1. PtGa2 on 4H-SiC(000-1): ML-r2SCAN interface energy 1.59 J/m²
2. Ba₄Ti₃O₁₀ (Fmm2), Sm replacing Ba: ML-HSE06 (remark: further charges may be stable; 4f levels left out) transition level above valence band (+1/0) 3.66 eV
3. Na2MoO4 (Fd-3m), neutral O vacancy, O-rich: ML-r2SCAN defect formation energy 5.28 eV
4. TlSbS₂ (R3̄m): ML-r2SCAN+rVV10 shear modulus 24.5 GPa
5. MgNiSe₂ (P4₂/mmc), (112) surface: ML-r2SCAN ionization energy 5.44 eV
6. LiErBi₆Te₆S₅ (R3̄m): ML-r2SCAN mean lattice thermal conductivity with one isotope of each element at 300 K by the Boltzmann equation in r2SCAN 1.20 W/(m K)
7. Te₀.₇₃Sb₀.₁₇Pt₀.₀₆S₀.₀₄ glass: ML-r2SCAN with HSE06's shift (remark: a learned potential made the glass; this method failed a lab check) estimated Tauc gap 0.57 eV
8. BePt₄S₅ (I4̄m2), Be-site vacancy, growth conditions giving the lowest defect formation energy: ML-r2SCAN with HSE06 band edges (remark: further charges may be stable) formation energy with Fermi level in mid gap 1.11 eV
9. GeS₂ (P1̄): ML-r2SCAN and r2SCAN+rVV10 static permittivity 6.7
10. Ru2Co4GaTi (P4/mmm): ML-r2SCAN shear modulus 88 GPa
11. stannite Cu₂MgSnS₄, Ga replacing Mg, growth conditions giving the lowest defect formation energy: ML-r2SCAN with HSE06 band edges (remark: further charges may be stable) formation energy with Fermi level in mid gap 0.30 eV
12. Re(0001) on SrO-ended SrTiO₃(001): ML-r2SCAN+rVV10 (remark: this method failed a lab check) work of separation 0.92 J/m²
13. SrPuO₂(TeO₃)₂ (P1): ML-r2SCAN+rVV10 mean electron mass 12.9 m_e
14. amorphous Si85P15 oxynitride with 73% N: ML-r2SCAN+rVV10 (remark: a learned potential made the glass) density 2.93 g/cm³
15. Hf₀.₇₂Zn₀.₂₈Ox glass: ML-r2SCAN+rVV10 (remark: a learned potential made the glass) formation energy -3.28 eV/atom
16. hexagonal VP(101̄0) contact on tetragonal Zr₃GeO₈(001): ML-r2SCAN+rVV10 with HSE06 band edges (remark: this method failed a lab check) electron barrier 1.42 eV